Learned estimates of DFT results for possibly hypothetical materials:

* rhombohedral BaSrZr2O6 (R3): ML-r²SCAN compression modulus 140 GPa
* hexagonal Mg4Ir2InAl (P-6m2): ML-r²SCAN predicted band-gap energy 0.00 eV